Calculated results with some random noise added

approximate HSE predicts that a B dopant on a Si site paired with interstitial Cu (B_{Si}–Cu_{i}) in alpha-quartz SiO2 has a binding energy (positive if they attract) (B_Si(-1) + Cu_i(+1) → B_Si–Cu_i(0)) of 1.43 eV.